Estimated by a model fitted to DFT

compound; space group; case; method; remark; +2/+1 level relative to the VBM [eV]
α-quartz SiO2; P3221; F_O-Si_O complex; estimated HSE06; shallow levels aren't counted; 1.65